(Y₂O₃)₀.₇₆(La₂O₃)₀.₂₄ glass by ML-DFT-r2SCAN (remark: a learned potential made the glass) → static dielectric constant 20.0
β-Ga₀.₇₅Al₁.₂₅O₃/β-Al₀.₇₅In₀.₅Ga₀.₇₅O₃ heterostructure, coherently strained to (001)-oriented β-Ga₂O₃ by an ML model of a dielectric-dependent hybrid+SOC (remark: this method failed a lab check) → electron barrier from the first layer into the second -1.04 eV
Ca₂IClF₂ (space group P4mm, #99) by ML-r2SCAN+rVV10 → estimated band gap 4.78 eV
1L MoSi₂N₄/ruthenium(0001) by ML-r2SCAN+rVV10 → unrelaxed work of separation 0.50 J/m²
KCrSnS₄ (space group Pm, #6), V_{S}, at the chemical potential limit most favorable to the defect by ML-r2SCAN+rVV10 with HSE06 band edges (remark: further charges may be stable) → formation energy with Fermi level in mid gap 1.24 eV
Be₈In₈O₁₉ (space group Cm, #8) by ML-DD-r2SCANH with spin-orbit coupling → estimated band gap 3.15 eV
TaNb6AgSe16 (space group P-6m2) by ML-r2SCAN+rVV10 → plasma frequency 1.70 eV
(111)-oriented ZnAu₂O₄ surface (space group Fddd, #70) by ML-r2SCAN+rVV10 → surface energy 0.96 J/m2